Ge2 N2 Ni1 Ru1 Y4 (Amm2)
functional: ML-r2SCAN meta-GGA
resistivity times mean free path: 23.2 ×10⁻¹⁶ Ω m²

Ba1 Bi2 Br2 Cd1 O4 (P-1), calculated at 300 K
functional: ML-r²SCAN+rVV10
frequency below which heat is carried (90%): 196 cm-1